Estimates for ideal, clean interfaces

[ML-r2SCAN+rVV10] cubic Laves phase YRh2(111)/hexagonal TaSi2(0001): work of separation = 3.69 J/m²